Predictions of a model fitted to DFT for known or invented materials:

GaRh2Cu3S6 [C2], V_Rh, in the growth that favours it most
functional: ML-r²SCAN with HSE06 band edges
remark: further charges may be stable
formation energy with Fermi level in mid gap: 1.89 eV